Surrogate-model predictions

fcc Al(111) deposited on orthorhombic MoO₃(100) by ML-estimated r²SCAN+rVV10 (remark: this method failed a lab check: work of separation) → work of separation 2.35 J/m²
fluorite-type PrH₂(110) deposited on cubic AuZn(100) by ML-estimated r²SCAN+rVV10 → work of separation 1.95 J/m²
P4/mmm BaNb7O9(001) on Pm-3m VRh3(100) by ML-estimated r²SCAN+rVV10 → work of separation 2.07 J/m²
tetragonal Mn₃Ga(001) deposited on CsCl-type TbZn(100) by ML-estimated r²SCAN+rVV10 → work of separation 2.99 J/m²
c-BN(110) deposited on monoclinic SrBi₂O₄(100) by ML-estimated r²SCAN+rVV10 → work of separation 0.82 J/m²
fcc Pt(100) deposited on antiperovskite Ti₃AlN(110) by ML-estimated r²SCAN+rVV10 → work of separation 6.82 J/m²
tetragonal WB(112) deposited on L12 VRh₃(100) by ML-estimated r²SCAN+rVV10 → work of separation 5.12 J/m²
tetragonal Nb₄N₅(001) deposited on tetragonal Mo₃B₂(100) by ML-estimated r²SCAN+rVV10 → work of separation 3.07 J/m²
tetragonal WB(001) deposited on tetragonal Sr₄As₂O(001) by ML-estimated r²SCAN+rVV10 (remark: this method failed a lab check: work of separation) → work of separation 1.08 J/m²
cubic CsPbF₃(110) deposited on tetragonal BaTiO₃(100) by ML-estimated r²SCAN+rVV10 → work of separation 1.37 J/m²
orthorhombic NbB(001) deposited on hexagonal ScB₂(112̄0) by ML-estimated r²SCAN+rVV10 → work of separation 3.86 J/m²
zinc-blende ZnTe(110) deposited on cubic BeS(110) by ML-estimated r²SCAN+rVV10 → work of separation 0.17 J/m²
L12 VIr₃(110) deposited on c-BN(110) by ML-estimated r²SCAN+rVV10 (remark: this method failed a lab check: work of separation) → work of separation 3.07 J/m²
P-6m2 TaN(10-11) on I4/mmm In(001) by ML-estimated r²SCAN+rVV10 → work of separation 2.77 J/m²
L12 HfIr₃(111) deposited on cubic Si(110) by ML-estimated r²SCAN+rVV10 (remark: this method failed a lab check: work of separation) → work of separation 4.29 J/m²
stannite Ag₂ZnSnS₄(001) deposited on anti-PbCl2-type Cs₂S(001) by ML-estimated r²SCAN+rVV10 → work of separation 0.72 J/m²